Estimated by a model fitted to DFT

m-HfO2, (Se_O + O_i) complex / ML-estimated HSE06 / binding energy (neutral defects, isolated defects minus complex): 1.67 eV